Surrogate-model predictions

We ran surrogate hybrid DFT (HSE06) on C on Sb's site next to a vacancy of Ga in zinc-blende GaSb [F-43m] (remark: shallow levels aren't counted) and found that its trap level E_t − E_v (-2/-3) is 0.4 eV.
When interstitial H next to interstitial Ni in C [Fd-3m] is calculated with surrogate hybrid DFT (HSE06) (remark: shallow levels aren't counted), the trap level E_t − E_v (0/-1) is 4.03 eV.